Output of a DFT surrogate for real and hypothetical materials (not calculations):

At the ML-r2SCAN with HSE06 band edges level, F on O's site in CsSb(PO4)2 (space group P-3) (in the growth that favours it most) (remark: further charges may be stable) shows a defect formation enthalpy with the Fermi energy at midgap of 0.51 eV. At the ML-r2SCAN+rVV10 level, glassy SiMgOxNy (Si:Mg = 77:23, O:N = 50:50) (remark: a learned potential made the glass) shows a density (d) of 2.83 g cm⁻³.